## TlSbB₂O₆ [P2₁/c]
ML-DFT (r2SCAN) results
effective hole mass: 4 m0

## In₀.₇₅Al₀.₂₅As₀.₅₆₂₅P₀.₄₃₇₅/In₀.₁₈₇₅Ga₀.₈₁₂₅As₀.₅₆₂₅Sb₀.₄₃₇₅ interface on InP(001)
ML-HSE06 + spin-orbit coupling results
remark: this method failed a lab check
valence band discontinuity ΔEv (positive if higher in In₀.₇₅Al₀.₂₅As₀.₅₆₂₅P₀.₄₃₇₅): -0.7 eV